tetragonal Mn2AgO4 (I41/amd) was studied in ML-r²SCAN+U, where its electron effective mass equals 1.4 m0. K7SrGd2B15Te30 (R32) was studied in ML-r2SCAN meta-GGA, where its electron effective mass equals 2.1 m0. Within ML-r²SCAN+rVV10, without spin-orbit coupling, over all directions, cubic Ca3AsN (Pm-3m) is found to have an electron effective mass of 0.3 m0. Within ML-r²SCAN+rVV10, Sr2ErS3Br (P4/nmm) is found to have an electron effective mass of 0.5 m0. rhombohedral TlAlGeTeS3 (R3m) was studied in ML-r²SCAN+rVV10, where its electron effective mass equals 0.5 m0. Within ML-r²SCAN+U, triclinic Ag5Cu2Co3BaF18 (P1) is found to have an electron effective mass of 14 m0. Within ML-r²SCAN+rVV10, monoclinic C2H6O2P4 (P21/c) is found to have an electron effective mass of 1.5 m0. Within ML-r²SCAN+rVV10, monoclinic Al31OsSb8As24 (Cm) is found to have an electron effective mass of 2.1 m0. Within ML-r²SCAN+rVV10, C7HBrKBiO4 (P21/c) is found to have an electron effective mass of 3 m0. Within ML-r²SCAN+rVV10, tetragonal MgBr2 (magnesium dibromide) (I-42d) is found to have an electron effective mass of 0.3 m0. Within ML-r²SCAN+U, LiYV4O8 (Pmm2) is found to have an electron effective mass of 9 m0. orthorhombic Sr2ZnP2IrO10 (Cmc21) was studied in ML-r2SCAN meta-GGA, where its electron effective mass equals 10 m0. orthorhombic FeICl2 (Fddd) was studied in ML-r²SCAN+rVV10, where its electron effective mass equals 7 m0. orthorhombic V2MgO4 (Pbcm) was studied in ML-r²SCAN+U, where its electron effective mass equals 8 m0. K2TiTeO6 (P-1) was studied in ML-r2SCAN meta-GGA, where its electron effective mass equals 1.1 m0. Within ML-r²SCAN+rVV10, KMnScS3 (Cmcm) is found to have an electron effective mass of 2.1 m0. Within ML-r²SCAN+rVV10, tetragonal Hf6PoTe4S9 (I-4) is found to have an electron effective mass of 0.6 m0. orthorhombic AgCs2Br3Cl (Amm2) was studied in ML-r²SCAN+rVV10, where its electron effective mass equals 5 m0. Within ML-r²SCAN+rVV10, tetragonal ordered MgTe0.5Se0.5 (P-421c) is found to have an electron effective mass of 0.23 m0. Cs2TlSb2Cl9 (P-3m1) was studied in ML-r²SCAN+rVV10, where its electron effective mass equals 0.5 m0. monoclinic C6H12CaO12Zn (C2/c) was studied in ML-r²SCAN+rVV10, where its electron effective mass equals 6 m0. Within ML-r²SCAN+rVV10, triclinic N7Br9AgF4O4Se2 (P-1) is found to have an electron effective mass of 9 m0. Within ML-r2SCAN meta-GGA, monoclinic HfRb2K5HOF8 (C2) is found to have an electron effective mass of 0.6 m0. monoclinic Sn2HgBr6 (C2/m) was studied in ML-r²SCAN+rVV10, where its electron effective mass equals 0.6 m0. orthorhombic CrAlMgS4 (Imma) was studied in ML-r2SCAN meta-GGA, where its electron effective mass equals 0.8 m0. ZrV2O5 (Pmmn) was studied in ML-r²SCAN+U, where its electron effective mass equals 6 m0. cubic La32PN31 (Pm-3m) was studied in ML-HSE06 with spin-orbit coupling where it matters, over all directions, where its electron effective mass equals 0.3 m0. Within ML-r²SCAN+rVV10, LuAs3Pb5Cl2O13 (P4/nmm) is found to have an electron effective mass of 0.6 m0. Within ML-r2SCAN meta-GGA, monoclinic K4V2O7 (tetrapotassium divanadate) (C2/c) is found to have an electron effective mass of 9 m0. Within ML-r²SCAN+rVV10, monoclinic LiAsO4 (C2/m) is found to have an electron effective mass of 1.1 m0. Within ML-r2SCAN meta-GGA, PbHfF6 (Cmme) is found to have an electron effective mass of 1.3 m0. trigonal ZrSi3Ge8Se12S12 (P3) was studied in ML-r²SCAN+rVV10, where its electron effective mass equals 1.2 m0.